Estimated by a model fitted to DFT

compound; method; remark; work of separation [J m-2]
Zn(0001)/MoB2(10−14); estimated r2SCAN+rVV10; this method has passed no lab check, and failed one on pairs that react; 2.05
cubic ZrRu(100) with an orthorhombic NbB(010) overlayer; estimated r2SCAN+rVV10; -; 6.84
zircon-type GdVO4(100) with a rhombohedral RbTbSe2(0001) overlayer; estimated r2SCAN+rVV10; -; 0.32
orthorhombic Cr3C2(001) with a trigonal Ta2C(0001) overlayer; estimated r2SCAN+rVV10; -; 5.35
fcc Pb(100) with a cubic Pd16S7(110) overlayer; estimated r2SCAN+rVV10; -; 2.05
orthorhombic NiGe(101) with a L21 Co2MnGe(110) overlayer; estimated r2SCAN+rVV10; -; 3.25
cubic Si(110) with an orthorhombic YGe3(021) overlayer; estimated r2SCAN+rVV10; this method failed a lab check: work of separation; 2.05
Hf(0001) on Nb2C(0001) (anti-CdI2 structure); estimated r2SCAN+rVV10; this method has passed no lab check, and failed one on pairs that react; 4.57